Estimates for ideal, clean interfaces

## Yb (111) (Fm-3m)/Hf (10-11) (P6_3/mmc)
estimated r2SCAN+rVV10 results
ideal work of separation: 2.28 J m-2

## TiSi (001)/Y (0001) interface
estimated r2SCAN+rVV10 results
remark: this method has passed no lab check, and failed one on pairs that react
ideal work of separation: 2.77 J m-2

## AlTi4N3 (0001) (P6_3/mmc)/KCl (100) (Fm-3m)
estimated r2SCAN+rVV10 results
remark: this method failed a lab check: work of separation
ideal work of separation: 0.45 J m-2

## TiC (100) (Fm-3m)/CsICl2 (10-11) (R-3m)
estimated r2SCAN+rVV10 results
remark: this method failed a lab check: work of separation
ideal work of separation: 0.72 J m-2